Surrogate-model predictions

{"formula": "monoclinic hafnium oxide", "sg": "P2_1/c, #14", "case": "(C_O–P_Hf) defect complex", "xc": "ML-HSE06", "binding energy (positive if they attract) (C_O(+4) + P_Hf(+1) → C_O–P_Hf(+5)) [eV]": 1.75}
{"formula": "beta-gallium oxide", "case": "(Si_Ga–Si_O) defect complex", "xc": "ML-predicted HSE06", "binding energy (positive if they attract) (between neutral defects) [eV]": 1.33}